The following values are all machine-learning estimates of the named functional's results, rather than calculations or measurements. Some random noise has been added.

Within estimated HSE06, the pair binding strength (energy by which the neutral pair lies below its separate neutral constituents) for the Pd interstitial next to a single Be atom replacing Ge in SiGe comes to 1.50 eV.
The estimated r2SCAN interfacial work of separation (both surfaces relaxed, impurity retained by the one that binds it more strongly) for Pb(111) in contact with X1 oxyorthosilicate-type La2SiO5(100) across an interface containing an amount of B equivalent to 1.20 ML (remark: not checked against measurements) is 0.7 J/m².
Our estimated HSE06 estimate of the defect binding energy (pair and separate parts all uncharged, positive means bound) for zinc-blende ZnTe containing an extra Zr atom between lattice sites and the Ta_i defect as nearest neighbours is 1.24 eV.
Estimated r2SCAN predicts the best-site segregation energy for substitutional B on the Ge site placed at the Rh (fcc)-on-Ge(110) interface (remark: an idealized interface) to be about -0.73 eV.
[estimated r2SCAN] The segregation energy (minimum dopant energy over interface sites minus its energy within the semiconductor) for interstitial Zn located at the Si(111)/Pd2Ge boundary (remark: an idealized interface) is -2.21 eV.
